Properties predicted by machine learning for real and hypothetical materials:

We ran ML-r2SCAN+D3 on Te-Ge-As-Sb glass (29 at.% Ge, 14 at.% As and 8 at.% Sb, balance Te) (remark: a learned potential made the glass) and found that its per-atom formation energy is 0.1 eV/atom.

When MgSiTiON glass (24.1 at.% Mg, 14.3 at.% Si, 6.3 at.% Ti, 35.4 at.% O and 19.9 at.% N) is calculated with ML-r2SCAN (remark: a learned potential made the glass), the per-atom formation energy is -2.3 eV/atom.

We ran ML-r2SCAN on aluminum lanthanum silicon oxide glass (La/(Al+La+Si) = 0.26, Si/(Al+La+Si) = 0.22) (remark: a learned potential made the glass) and found that its per-atom formation energy is -3.3 eV/atom.

When amorphous Sb70Al24Sr6 oxide is calculated with ML-r2SCAN (remark: a learned potential made the glass), the per-atom formation energy is -2.1 eV/atom.

When amorphous Al56Si26Mg14Sc4 oxide is calculated with ML-r2SCAN (remark: a learned potential made the glass), the per-atom formation energy is -3.1 eV/atom.

When Ge-S-Ga-Sb glass (34 at.% S, 18 at.% Ga and 3 at.% Sb, balance Ge) is calculated with ML-r2SCAN+D3 (remark: a learned potential made the glass), the per-atom formation energy is -0.2 eV/atom.

When Se-As-Ga glass (44 at.% As and 7 at.% Ga, balance Se) is calculated with ML-r2SCAN+D3 (remark: a learned potential made the glass), the per-atom formation energy is -0.1 eV/atom.

We ran ML-r2SCAN on yttrium silicon tantalum aluminum oxide glass (Si/(Y+Si+Ta+Al) = 0.29, Ta/(Y+Si+Ta+Al) = 0.19, Al/(Y+Si+Ta+Al) = 0.11) (remark: a learned potential made the glass) and found that its per-atom formation energy is -3.3 eV/atom.

We ran ML-r2SCAN+D3 on amorphous Se29Si21Te50 (remark: a learned potential made the glass) and found that its per-atom formation energy is -0.1 eV/atom.

We ran ML-r2SCAN on yttrium silicon aluminum oxide glass (Si/(Y+Si+Al) = 0.38, Al/(Y+Si+Al) = 0.2) (remark: a learned potential made the glass) and found that its per-atom formation energy is -3.4 eV/atom.

We ran ML-r2SCAN+D3 on As-S-Te-Sb glass (28 at.% S, 27 at.% Te and 6 at.% Sb, balance As) (remark: a learned potential made the glass) and found that its per-atom formation energy is 0.0 eV/atom.

When aluminum silicon titanium oxide glass (Si/(Al+Si+Ti) = 0.39, Ti/(Al+Si+Ti) = 0.1) is calculated with ML-r2SCAN (remark: a learned potential made the glass), the per-atom formation energy is -3.0 eV/atom.

When SiMgON glass (24.2 at.% Si, 16.1 at.% Mg, 50.1 at.% O and 9.6 at.% N) is calculated with ML-r2SCAN (remark: a learned potential made the glass), the per-atom formation energy is -2.6 eV/atom.

When tantalum gallium strontium titanium oxide glass (Sr/(Ta+Ga+Sr+Ti) = 0.2, Ga/(Ta+Ga+Sr+Ti) = 0.19, Ti/(Ta+Ga+Sr+Ti) = 0.11) is calculated with ML-r2SCAN (remark: a learned potential made the glass), the per-atom formation energy is -2.9 eV/atom.

When SiSrYON glass (25.3 at.% Si, 12.2 at.% Sr, 3.3 at.% Y, 42 at.% O and 17.2 at.% N) is calculated with ML-r2SCAN (remark: a learned potential made the glass), the per-atom formation energy is -2.6 eV/atom.

When SiTaON glass (28.1 at.% Si, 5.8 at.% Ta, 56.8 at.% O and 9.3 at.% N) is calculated with ML-r2SCAN (remark: a learned potential made the glass), the per-atom formation energy is -2.6 eV/atom.